Al10Si3Sn2Se5S20 [P-1], at 300 K; ML-r²SCAN; median group velocity vg of the heat carriers: 2.45 km s⁻¹
CdIn4P4Te [P-3m1], 300 K; ML-r2SCAN+rVV10; median group velocity vg of the heat carriers: 1.76 km s⁻¹
SrBa3Ti4O12 [Pm], at 300 K; ML-r²SCAN; median group velocity vg of the heat carriers: 2.90 km s⁻¹
HgFe4Se5 [R3m], 300 K; ML-r2SCAN+rVV10; median group velocity vg of the heat carriers: 1.39 km s⁻¹
BiAlB2O6 [C2/c], 300 K; ML-r²SCAN; median group velocity vg of the heat carriers: 2.53 km s⁻¹
Li2Al2SeS3 [P-1], at 300 K; ML-r²SCAN; median group velocity vg of the heat carriers: 2.75 km s⁻¹
Ca4Mn4Cu6O17 [P-1], at 300 K; ML-r2SCAN+U; median group velocity vg of the heat carriers: 3.27 km s⁻¹
CuCoSnO4 [P4122], 300 K; ML-r2SCAN+U; median group velocity vg of the heat carriers: 2.93 km s⁻¹